Formula; Functional; Remark; Hole barrier from the first layer into the second [eV]
β-(Al0.625Ga0.375)2O3/β-Al0.5In0.25Ga1.25O3 heterostructure grown on β-Al1.25Ga0.75O3(010); an ML model of a dielectric-dependent hybrid with spin–orbit coupling; this method failed a lab check; -0.23
La0.5Bi0.5AlO3/YSc0.25In0.75O3 heterostructure grown on LaAlO3(001); an ML model of a dielectric-dependent hybrid with spin–orbit coupling; this method failed a lab check; 0.13
β-Al1.25In0.5Ga0.25O3/β-Al0.5In0.25Ga1.25O3 heterostructure grown on β-Al1.25In0.5Ga0.25O3(−201); an ML model of a dielectric-dependent hybrid with spin–orbit coupling; this method failed a lab check; -0.08
NaTa0.25Sb0.75O3/Sr0.5Pb0.5TiO3 heterostructure grown on La0.5Y0.5ScO3(001); an ML model of a dielectric-dependent hybrid with spin–orbit coupling; this method failed a lab check; -1.52
CaSnO3/La0.5Y0.5LuO3 on KNbO3(001); an ML model of a dielectric-dependent hybrid with spin–orbit coupling; this method failed a lab check; -1.38
β-(Al0.625Ga0.375)2O3/β-(In0.125Ga0.875)2O3 heterostructure grown on β-Al0.75In0.5Ga0.75O3(−201); an ML model of a dielectric-dependent hybrid with spin–orbit coupling; this method failed a lab check; -0.31
Ca0.5Pb0.5SnO3/Sr0.5Pb0.5Hf0.5Ti0.5O3 on SrTiO3(001); an ML model of a dielectric-dependent hybrid with spin–orbit coupling; this method failed a lab check; -0.13
β-Al1.5In0.25Ga0.25O3/β-AlIn0.5Ga0.5O3 heterostructure grown on β-Al0.75Ga1.25O3(−201); an ML model of a dielectric-dependent hybrid with spin–orbit coupling; this method failed a lab check; -0.45
BaTiO3/BaZr0.25Ti0.75O3 heterostructure grown on CaHfO3(001); an ML model of a dielectric-dependent hybrid with spin–orbit coupling; this method failed a lab check; 0.33
SrHfO3/Ba0.5Ca0.5TiO3 heterostructure grown on K0.5Ag0.5NbO3(001); an ML model of a dielectric-dependent hybrid with spin–orbit coupling; this method failed a lab check; -0.72
β-Al0.25In0.25Ga1.5O3/β-Al1.5Ga0.5O3 on β-Al1.25In0.25Ga0.5O3(010); an ML model of a dielectric-dependent hybrid with spin–orbit coupling; this method failed a lab check; 0.18
PbTiO3/PbHf0.5Ti0.5O3 on BiAl0.75Ga0.25O3(001); an ML model of a dielectric-dependent hybrid with spin–orbit coupling; this method failed a lab check; 0.12
Ba0.5Pb0.5TiO3/PbZr0.25Ti0.75O3 heterostructure grown on BaTiO3(001); an ML model of a dielectric-dependent hybrid with spin–orbit coupling; this method failed a lab check; -0.13
β-Al0.5In0.5GaO3/β-(Al0.375Ga0.625)2O3 heterostructure grown on β-Al0.5Ga1.5O3(001); an ML model of a dielectric-dependent hybrid with spin–orbit coupling; this method failed a lab check; 0.35
β-Al1.25In0.5Ga0.25O3/β-Ga2O3 on β-AlGaO3(−201); an ML model of a dielectric-dependent hybrid with spin–orbit coupling; this method failed a lab check; 0.16
NaSbO3/La0.5Bi0.5ScO3 heterostructure grown on KNbO3(001); an ML model of a dielectric-dependent hybrid with spin–orbit coupling; this method failed a lab check; -1.38
β-(Al0.625Ga0.375)2O3/β-Al1.25In0.25Ga0.5O3 heterostructure grown on β-Ga2O3(−201); an ML model of a dielectric-dependent hybrid with spin–orbit coupling; this method failed a lab check; -0.17
KNbO3/Ca0.5Pb0.5Zr0.5Hf0.5O3 heterostructure grown on SrSn0.75Ti0.25O3(001); an ML model of a dielectric-dependent hybrid with spin–orbit coupling; this method failed a lab check; -0.91
β-AlIn0.25Ga0.75O3/β-(In0.125Ga0.875)2O3 heterostructure grown on β-Al0.5Ga1.5O3(001); an ML model of a dielectric-dependent hybrid with spin–orbit coupling; this method failed a lab check; -0.16
LaScO3/BaTiO3 heterostructure grown on PbSnO3(001); an ML model of a dielectric-dependent hybrid with spin–orbit coupling; this method failed a lab check; -0.37
β-Al1.25In0.25Ga0.5O3/β-Al0.25In0.5Ga1.25O3 heterostructure grown on β-Al0.25Ga1.75O3(−201); an ML model of a dielectric-dependent hybrid with spin–orbit coupling; this method failed a lab check; -0.52
BiSc0.5In0.5O3/PbZr0.25Ti0.75O3 heterostructure grown on SrTiO3(001); an ML model of a dielectric-dependent hybrid with spin–orbit coupling; this method failed a lab check; -0.10
β-Al0.25In0.5Ga1.25O3/β-(Al0.125Ga0.875)2O3 heterostructure grown on β-Al1.5In0.5O3(001); an ML model of a dielectric-dependent hybrid with spin–orbit coupling; this method failed a lab check; 0.16